Regarding Cs0.15K0.85Cl, its ML-estimated fundamental gap is 9.02 eV.

Ba2H4Pt: ML-estimated average volume per atom = 17.6 Å³

Q: What is the ML-estimated average atomic volume of Bi2Ga3Sm?
A: 25.7 Å³.

We study Ni3Se5N3, whose ML-estimated formation energy is -0.11 eV/at..

In the case of RbSbS3, the room-temperature ML-estimated energy gap is 1.8 eV.

The ML-estimated static relative permittivity shown by BiCd2TaO6 is 15.9.

Re: ML-estimated isotropic shear modulus of Sm2Ba2Si3 [Cmcm, No. 63]
It's 27.5 GPa.

BaH5ClO3 has a room-temperature ML-estimated high-frequency dielectric constant of 2.69.

Room-temperature ML-estimated out-of-plane lattice constant of In2Rh3O2 [R-3m, No. 166]: 8.5 angstroms

props['Ba3Pr2Cu9As7']['ML-estimated polycrystalline shear modulus'] = '33.2 GPa'

material=Sr2ScCu3O7, property=ML-estimated ΔH_f, value=-2.2 eV/atom

Just to confirm, the room-temperature ML-estimated band gap of Cu0.32Bi2Se2.82Te0.18 is 0.62 eV.